Machine-learning estimates for possibly hypothetical materials (not simulated directly)

Calculations on Fe migration by the interstitial mechanism in MnFeGe2 (Imm2) (path: the easiest) with ML-r2SCAN on a learned potential's paths yield an activation barrier for hopping of 0.7 eV.
With ML-r2SCAN+rVV10, we obtain for Pb2S5 (P1) (remark: without LO-TO splitting) a highest optical phonon frequency at Γ of 550 cm^-1.
With ML-r2SCAN+rVV10, we obtain for C10H10FNO3S (P-1) a formation enthalpy of -0.3 eV/atom.
Calculations on amorphous Sb55Sr36Sc9 oxide with ML-hybrid DFT (HSE06) (remark: a learned potential made the glass) yield an estimated E_g including tail states of 4.1 eV.
With ML-DFT (r2SCAN), we obtain for the SmGa3SeF10(110) surface (P43) a surface formation energy of 0.5 J/m2.
With ML-r2SCAN+rVV10, we obtain for single-layer SnO/PtTe2 a W_ad (unrelaxed) of 0.2 J/m2.
With ML-DFT (r2SCAN), we obtain for Ra3SrZr4O12 (P-62m) a high-frequency dielectric constant ε_∞ of 4.4.
Calculations on Mo31Sn28Te28Se13 glass with ML-DFT (r2SCAN) (remark: a learned potential made the glass) yield a static dielectric constant of 25.
Calculations on Mg2BiNbO6 (R-3) with ML-DFT (r2SCAN) yield a m_h of 1.2 m_e.
Calculations on ordered ZnCoSn0.6Ge0.4 (I4mm) with ML-DFT (r2SCAN) yield a bulk modulus B of 112 GPa.
Calculations on the W3Ru3Ir2(112) surface (Pmmm) with ML-RPBE yield a RPBE adsorption energy of OH of -0.8 eV.
Calculations on Ce3SN2 (P-3m1) with ML-hybrid DFT (HSE06) yield an estimated band gap of 0.0 eV.